Estimates for ideal, clean interfaces

{"compound": "Pt3Sn(111) on Al-ended LiAlO2(101) (γ-LiAlO2 structure)", "method": "ML-r²SCAN+rVV10", "remark": "this method failed a lab check: a work of adhesion's change between two substrates", "work of separation (WoS) [J/m^2]": 1.26}
{"compound": "ZrTe (11-20) grown on Zn2SnO4 (001) [spinel (100)]", "method": "ML-r²SCAN+rVV10", "remark": "this method failed a lab check: work of separation", "work of interfacial separation [J/m^2]": 1.83}
{"compound": "R-3m MoB2(10-14) on Cmcm TaB(010)", "method": "ML-r²SCAN+rVV10", "work of interfacial separation [J/m^2]": 4.58}
{"compound": "Im-3m Ta(110) on R-3m RbErO2(10-14)", "method": "ML-r²SCAN+rVV10", "remark": "this method failed a lab check: work of separation", "work of interfacial separation [J/m^2]": 1.37}
{"compound": "Im-3m Mo(110) on Pmn21 Cu2MgSiSe4(010)", "method": "ML-r²SCAN+rVV10", "remark": "this method failed a lab check: work of separation", "work of interfacial separation [J/m^2]": 1.84}
{"compound": "Sr2Nb5O9 (001) grown on LaSF (001)", "method": "ML-r²SCAN+rVV10", "remark": "this method failed a lab check: work of separation", "work of interfacial separation [J/m^2]": 1.39}
{"compound": "TaN (11-20) (P-6m2) grown on TiAlN2 (001) [rock salt (100)]", "method": "ML-r²SCAN+rVV10", "work of interfacial separation [J/m^2]": 3.72}
{"compound": "Sr2Ta2O7 (010) grown on LiF (100)", "method": "ML-r²SCAN+rVV10", "work of interfacial separation [J/m^2]": 0.37}
{"compound": "Fm-3m TiN(100) on Pnma BaH2(001)", "method": "ML-r²SCAN+rVV10", "remark": "this method failed a lab check: work of separation", "work of interfacial separation [J/m^2]": 0.76}
{"compound": "ZrIr3 (110) grown on Ti3Al (0001)", "method": "ML-r²SCAN+rVV10", "work of interfacial separation [J/m^2]": 5.65}
{"compound": "IrO2 (110) grown on V3Si (110)", "method": "ML-r²SCAN+rVV10", "work of interfacial separation [J/m^2]": 5.34}
{"compound": "Ti3AlC2 (0001) grown on BaTe (100)", "method": "ML-r²SCAN+rVV10", "remark": "this method failed a lab check: work of separation", "work of interfacial separation [J/m^2]": 1.31}